Estimates from a network trained on simulations for real and hypothetical materials (not first-principles results):

| Formula | Space group | Case | Theory | Remark | Result |
|---|---|---|---|---|---|
| La4Pd4Sr | No. 87 | (100) slab | ML-DFT (r2SCAN) | - | work function 2.74 eV |
| Ca2In deposited on AlGaN2(0001) | - | - | ML-r2SCAN with HSE06 band edges | this method failed a lab check | electron barrier 1.46 eV |
| In6S15TeY2Zn4 | No. 2 | (-121) slab | ML-r2SCAN+rVV10 | - | ionization potential 5.98 eV |
| CuHg4NaO8Sc2 | No. 166 | - | ML-DFT (PBEsol) | - | shear modulus 22.6 GPa |
| Lu3Cd on amorphous SiO2 | - | - | ML-DFT (r2SCAN) | a learned potential made the glass | unrelaxed work of separation 2.92 J/m² |
| FLi4 | No. 8 | (40-3) slab | ML-DFT (r2SCAN) | - | surface energy 0.44 J/m² |
| single-layer GaS/Ru(0001) | - | - | ML-r2SCAN+rVV10 with HSE06 band edges | this method failed a lab check | electron barrier 0.82 eV |
| Br8Cs3In4K | No. 6 | - | ML-r2SCAN+rVV10 | - | hole mass 0.91 m_e |
| InP channel with an a-Sc0.8Ga0.2O1.5 dielectric | - | - | ML-r2SCAN with hybrid band edges | a learned potential made the glass; this method failed a lab check | electron barrier 2.40 eV |
| Ni2AmSe6 | Fm-3m | (100) surface | ML-DFT (r2SCAN) | - | surface energy 0.33 J/m² |
| Mg0.625Cd0.375Te/Cd0.625Mg0.375Se0.0625Te0.9375 heterostructure (substrate: CdTe(110)) | - | - | ML-HSE06 + spin-orbit coupling | this method failed a lab check | hole barrier from the first layer into the second -0.16 eV |
| CoRe3 | No. 123 | (100) slab | ML-DFT (r2SCAN) | - | adsorption energy of H2O by r2SCAN -0.70 eV |
| Mo3P on β-Ga2O3(100) | - | - | ML-DFT (r2SCAN) | - | interface energy 1.37 J/m² |
| stack with a mixed oxide of polonium (50%) and technetium (50%) between amorphous SiO2 and amorphous HfO2 | - | - | ML-DFT (r2SCAN) | a learned potential made the glass; this method failed a lab check; the HfO2 is largely crystalline | threshold shift -0.627 V |
| Al3Ru on amorphous Al2O3 | - | - | ML-DFT (r2SCAN) | a learned potential made the glass; this method failed a lab check | effective work function 3.63 eV |
| Cr3Nb on amorphous SiO2 | - | - | ML-DFT (r2SCAN) | a learned potential made the glass; this method failed a lab check | effective work function 3.94 eV |
| GeLaPd | No. 44 | (010) slab | ML-DFT (r2SCAN) | - | surface energy 1.16 J/m² |
| glassy Te0.59Ta0.41O2.21 | - | - | an ML model of a learned potential | - | density 5.38 g/cm³ |
| amorphous Zr76Zn24 oxide | - | - | ML-DFT (r2SCAN) | a learned potential made the glass | static dielectric constant 22.5 |
| single-layer WSi2N4/Nb(110) | - | - | ML-r2SCAN+rVV10 | - | unrelaxed work of separation 0.46 J/m² |
| In3NbO7 | No. 12 | - | ML-DFT (r2SCAN) | - | shear modulus 62 GPa |
| MgTe2(100) [Pa-3] deposited on CsF(110) [Fm-3m] | - | - | ML-r2SCAN+rVV10 with HSE06 band edges | - | valence offset (film less substrate) 2.11 eV |
| NaSbSe2 | No. 166 | - | ML-r2SCAN+rVV10, quasi-harmonic to first order | - | mean linear thermal expansion at 300 K by r2SCAN 25.4 10⁻⁶/K |
| Zr2ZnN | P63/mmc | - | ML-DFT (r2SCAN) | - | plasma frequency 3.65 eV |
| CsGa11Sb12 | No. 5 | substitutional In impurity at the Sb site | ML-hybrid DFT (HSE06) | further charges may be stable | transition level above valence band (+1/0) 0.05 eV |
| AgCo2GaSe4 | No. 121 | substitutional Si impurity at the Ga site | ML-r2SCAN+rVV10 with HSE06 band edges | further charges may be stable | transition level above valence band (+1/0) 1.67 eV |
| Ca3Ni3Sb4 | No. 115 | - | ML-DFT (r2SCAN) | - | energy of formation -0.69 eV per atom |
| Cl12H8K10Mg5 | No. 91 | - | ML-r2SCAN+rVV10 | - | bulk modulus 27.2 GPa |
| amorphous Al81Mg13N6 oxide | - | - | ML-r2SCAN with HSE06's shift | a learned potential made the glass; this method failed a lab check | predicted Tauc gap 5.22 eV |
| MoO2(010) [P2_1/c] on top of ZnPdF6(0001) [R-3] | - | - | ML-r2SCAN+rVV10 with HSE06 band edges | this method failed a lab check | electron barrier 0.57 eV |
| Ca2IrO6Sn | No. 19 | - | ML-hybrid DFT (HSE06) | - | energy of formation -1.99 eV per atom |
| PbHfO3/Pb0.5Sr0.5TiO3 heterostructure (substrate: LaScO3(001)) | - | - | an ML model of a dielectric-dependent hybrid + spin-orbit coupling | this method failed a lab check | hole barrier from the first layer into the second -0.08 eV |